Crystal  Space group  Theory  Optical permittivity ε_opt
GePHSBr₂F₄  P2₁/c  ML-HSE06  2.6